ML-r2SCAN+rVV10 with HSE06 band edges predicts that Fm-3m Ag(111) on P63/mmc AgCoO2(10-10) (remark: this method failed a lab check) has an electron injection barrier of 1.1 eV. ML-r2SCAN meta-GGA predicts that the Pb impurity in Ag at T = 900 K has a GB segregation free energy of -0.3 eV.